- Li8N2Te [I41md, No. 109], C dopant on a N site (C_{N}): ML-DFT-HSE06 (remark: further charges may be stable) (−/0) thermodynamic transition level above the valence band edge 1.9 eV
- CaAs2O6 [P-31m], interstitial As: ML-DFT-HSE06 (remark: further charges may be stable) (−/0) thermodynamic transition level above the valence band edge 4.9 eV
- MgCaS2 [Pmma, No. 51], As dopant on a S site (As_{S}): ML-DD-RSH-CAM (remark: further charges may be stable) (−/0) thermodynamic transition level above the valence band edge 1.9 eV
- InBa2O3F [P4/nmm, No. 129], Mg dopant on an In site (Mg_{In}): ML-DD-RSH-CAM (remark: further charges may be stable) (−/0) thermodynamic transition level above the valence band edge 1.5 eV